Surrogate-model predictions

Calculations on Ni3Ge(100) (Pm-3m) grown on Y2BiO2(001) (I4/mmm) with ML-r2SCAN+rVV10 yield a work of separation of 3.27 J/m². With ML-r2SCAN+rVV10, we obtain for Au(111) (Fm-3m) grown on LiC(011) (Immm) (remark: this method failed a lab check: work of separation) a work of separation of 1.01 J/m². With ML-r2SCAN+rVV10, we obtain for BiGaO3(100) (Pcca) grown on AlF3(01-12) (R-3c) a work of separation of 1.2 J/m². With ML-r2SCAN+rVV10, we obtain for Ho2O2Se(0001) (P-3m1) grown on La2O3(0001) (P-3m1) a work of separation of 2.22 J/m². Calculations on NbN(10-11) (P-6m2) grown on CoGa3(111) (P4_2/mnm) with ML-r2SCAN+rVV10 yield a work of separation of 3.07 J/m². Calculations on Cu(100) (Fm-3m) grown on ZnGa2Se4(100) (I-4) with ML-r2SCAN+rVV10 (remark: this method failed a lab check: work of separation) yield a work of separation of 0.96 J/m². With ML-r2SCAN+rVV10, we obtain for LaMg(110) (Pm-3m) grown on PtSn(10-10) (P6_3/mmc) a work of separation of 2.68 J/m². With ML-r2SCAN+rVV10, we obtain for CsCl(110) (Pm-3m) grown on Nd2O2Se(01-11) (P-3m1) a work of separation of 0.47 J/m². Calculations on Fd-3m LaRh2(100) on P63/mmc TiSe(10-10) with ML-r2SCAN+rVV10 yield a work of separation of 2.11 J/m². Calculations on Ir(100) (Fm-3m) grown on Cr5B3(101) (I4/mcm) with ML-r2SCAN+rVV10 yield a work of separation of 6.32 J/m². With ML-r2SCAN+rVV10, we obtain for Sr2Nb5O9(001) (P4/mmm) grown on RbErS2(0001) (R-3m) (remark: this method failed a lab check: work of separation) a work of separation of 0.38 J/m². Calculations on InS(010) (Pnnm) grown on Cs2HgO2(101) (I4/mmm) with ML-r2SCAN+rVV10 yield a work of separation of 0.3 J/m².